Surrogate-model predictions

{"compound": "orthorhombic copper germanium telluride (121)/rhombohedral trinickel diselenide (01-12) interface", "method": "ML-estimated r2SCAN+rVV10", "work of separation [J/m²]": 1}
{"compound": "hexagonal niobium digermanide (10-10)/tetragonal lead chlorofluoride (001) interface", "method": "ML-estimated r2SCAN+rVV10", "remark": "this method failed a lab check: work of separation", "work of separation [J/m²]": 0.81}
{"compound": "cubic calcium (111)/cubic nickel monoaluminide (110) interface", "method": "ML-estimated r2SCAN+rVV10", "work of separation [J/m²]": 1.96}
{"compound": "hafnium (0001) in contact with yttrium orthoaluminate (100) (orthorhombic perovskite type)", "method": "ML-estimated r2SCAN+rVV10", "remark": "this method failed a lab check: a work of adhesion's change between two substrates", "work of separation [J/m²]": 2.26}
{"compound": "P-3m1 ThCu2P2(0001) on P-3m1 HfS2(0001)", "method": "ML-estimated r2SCAN+rVV10", "work of separation [J/m²]": 0.45}
{"compound": "rhombohedral HgIn (10-14)/rhombohedral RbHoO2 (10-14) interface", "method": "ML-estimated r2SCAN+rVV10", "remark": "this method failed a lab check: work of separation", "work of separation [J/m²]": 0.67}
{"compound": "Pm-3m NdCd(110) on Fm-3m Au(100)", "method": "ML-estimated r2SCAN+rVV10", "work of separation [J/m²]": 2.87}
{"compound": "Mg(0001) on Bi2O3(−101) (bismite structure)", "method": "ML-estimated r2SCAN+rVV10", "remark": "this method failed a lab check: a work of adhesion's change between two substrates", "work of separation [J/m²]": 1.1}
{"compound": "tetragonal Si3Ge (110) [diamond structure (100)]/monoclinic aluminum niobate (001) interface", "method": "ML-estimated r2SCAN+rVV10", "work of separation [J/m²]": 0.86}
{"compound": "Pm-3m LaPb3(111) on I41/amd CaCrO4(100)", "method": "ML-estimated r2SCAN+rVV10", "remark": "this method failed a lab check: work of separation", "work of separation [J/m²]": 1.06}
{"compound": "tetragonal Cu2CdGeTe4 (001)/orthorhombic barium indate (100) interface", "method": "ML-estimated r2SCAN+rVV10", "work of separation [J/m²]": 2.01}
{"compound": "tetragonal niobium phosphide (001)/hexagonal AuSn (10-11) interface", "method": "ML-estimated r2SCAN+rVV10", "work of separation [J/m²]": 3.09}
{"compound": "Fm-3m Pd(100) on Pm-3m TbHg(100)", "method": "ML-estimated r2SCAN+rVV10", "work of separation [J/m²]": 4.42}
{"compound": "P6/mmm Li3N(11-20) on Fm-3m TbN(100)", "method": "ML-estimated r2SCAN+rVV10", "work of separation [J/m²]": 1.45}
{"compound": "titanium aluminide (101) in contact with N-ended tantalum nitride (11−21) (ε-TaN structure)", "method": "ML-estimated r2SCAN+rVV10", "remark": "this method has passed no lab check, and failed one on pairs that react", "work of separation [J/m²]": 3.46}
{"compound": "cubic palladium (100)/tetragonal titanium diantimonide (101) interface", "method": "ML-estimated r2SCAN+rVV10", "work of separation [J/m²]": 3.59}
{"compound": "Fm-3m GeTe(111) on Fd-3m ZnAl2S4(111)", "method": "ML-estimated r2SCAN+rVV10", "work of separation [J/m²]": 0.91}
{"compound": "cubic PtIn2 (110)/cubic YZn (100) interface", "method": "ML-estimated r2SCAN+rVV10", "work of separation [J/m²]": 2.5}
{"compound": "orthorhombic ruthenium diboride (001)/cubic platinum (111) interface", "method": "ML-estimated r2SCAN+rVV10", "work of separation [J/m²]": 4.81}
{"compound": "R-3m Bi(01-12) on Pnma Ni2Si(001)", "method": "ML-estimated r2SCAN+rVV10", "work of separation [J/m²]": 1.82}
{"compound": "hexagonal zinc (0001)/tetragonal yttrium disilicide (101) interface", "method": "ML-estimated r2SCAN+rVV10", "work of separation [J/m²]": 1.68}
{"compound": "orthorhombic calcium sulfate (100)/monoclinic CuNbO3 (110) interface", "method": "ML-estimated r2SCAN+rVV10", "work of separation [J/m²]": 0.91}
{"compound": "orthorhombic FeAl6 (001)/hexagonal YCu5 (10-10) interface", "method": "ML-estimated r2SCAN+rVV10", "work of separation [J/m²]": 2.9}
{"compound": "Im-3m Mo(100) on Pm-3m ScF3(110)", "method": "ML-estimated r2SCAN+rVV10", "remark": "this method failed a lab check: work of separation", "work of separation [J/m²]": 1}